Surrogate-model predictions

surrogate HSE06 predicts that a complex of rhenium replacing a calcium atom and the fluorine vacancy in CaF2 (space group Fm-3m) (remark: shallow levels aren't counted) has a ε(-1/-2) above the valence band maximum of 8.8 eV.

ML-predicted HSE06 predicts that Ta on Hf's site next to W on Hf's site in HfO2 (space group Pca21) (remark: shallow levels aren't counted) has a transition level above valence band (0/-1) of 4.73 eV.

ML-HSE06 predicts that one F atom in an interstitial position and an interstitial Be atom side by side in α-quartz SiO2 (remark: shallow levels aren't counted) has a transition level above valence band (+1/-1) of 6.21 eV.

ML-predicted HSE06 gives a nearest-neighbor pair of an extra, interstitial iron atom and zirconium at an aluminum site in α-Al2O3 (remark: shallow levels aren't counted) a transition level for +3/+2 relative to the VBM of 2.61 eV.

ML-HSE06 gives Mo on W's site next to interstitial Fe in bulk 2H-WSe2 (remark: shallow levels aren't counted) a transition level above valence band (+2/+1) of 0.47 eV.

ML-predicted HSE06 predicts that a vacancy of In next to interstitial Fe in bixbyite In2O3 (space group Ia-3) (remark: shallow levels aren't counted) has a ε(+2/+1) referenced to the valence band edge of 0.72 eV.

estimated HSE06 predicts that substitutional Mn on the Mo site immediately neighbouring the Mo vacancy in 2H-MoS2 (space group P63/mmc) (remark: shallow levels aren't counted) has a transition level above valence band (-2/-3) of 1.43 eV.

ML-predicted HSE06 gives a complex of Cl substituting for C and Sb substituting for C in zinc-blende SiC (remark: shallow levels aren't counted) a +2/+1 charge-state transition energy above the VBM of 2.04 eV.

ML-predicted HSE06 gives one Hf atom in place of a host Zr atom as a nearest neighbour of the Fe interstitial in monoclinic ZrO2 (remark: shallow levels aren't counted) a transition level for +3/+2 relative to the VBM of 1.66 eV.

ML-estimated HSE06 gives the nearest-neighbour pair of the Pt-on-Si substitution and a single Cu atom replacing Si in diamond cubic Si (space group Fd-3m) (remark: shallow levels aren't counted) a ε(0/-1) referenced to the valence band edge of 0.5 eV.

ML-estimated HSE06 gives Y on Ga's site next to interstitial O in α-GaN (remark: shallow levels aren't counted) an energy of the +1/0 transition above the valence band top of 0.37 eV.

ML-predicted HSE06 gives interstitial C paired with Ca on the Ge sublattice at nearest-neighbour distance in α-quartz GeO2 (space group P3121) (remark: shallow levels aren't counted) a -1/-2 thermodynamic level (from VBM) of 5.05 eV.

ML-HSE06 gives a nearest-neighbor pair of a Ti_Si substitution and substitutional O on the N sublattice in orthorhombic Si2N2O (remark: shallow levels aren't counted) a transition level above valence band (-2/-3) of 6.32 eV.

ML-HSE06 gives hafnium substituting for aluminum beside substitutional arsenic on the aluminum sublattice in wurtzite AlN (space group P63mc) (remark: shallow levels aren't counted) a +3/+1 thermodynamic level (from VBM) of 2.39 eV.

ML-HSE06 gives O on As's site next to interstitial Cu in zinc-blende GaAs (remark: shallow levels aren't counted) a position of the +2/0 level above the VBM of 0.43 eV.

ML-estimated HSE06 gives the Mg_Hf-Si_O complex in Hf0.5Zr0.5O2 in hafnia's polar orthorhombic form, with Hf and Zr in alternate (001) planes (remark: shallow levels aren't counted) a +2/0 charge-state transition energy above the VBM of 3.4 eV.

estimated HSE06 predicts that the As_B-N_B pair in bulk hexagonal BN (remark: shallow levels aren't counted) has a thermodynamic +2/+1 level above the valence band of 1.92 eV.

estimated HSE06 gives Li at a site normally held by Ga directly beside a single Ag atom replacing Ga in β-Ga2O3 (space group C2/m) (remark: shallow levels aren't counted) a ε(0/-1) referenced to the valence band edge of 1.7 eV.

surrogate HSE06 predicts that the Ag_Zn-Fe_Zn pair in B4 ZnO (remark: shallow levels aren't counted) has a ε(0/-1) − E_V of 2.32 eV.

ML-HSE06 gives substitutional Ag on the Sc site in the first coordination shell of one Ni atom in an interstitial position in bixbyite Sc2O3 (remark: shallow levels aren't counted) a +1/0 ionization level above the VBM of 1.53 eV.

estimated HSE06 predicts that the K interstitial paired with a vacancy left by a missing O atom at nearest-neighbour distance in hexagonal La2O3 (remark: shallow levels aren't counted) has a +2/+1 charge-state transition energy above the VBM of 3.81 eV.

surrogate HSE06 gives Mg on W's site next to P on S's site in 2H-WS2 (remark: shallow levels aren't counted) a -2/-3 level, VBM-referenced of 1.36 eV.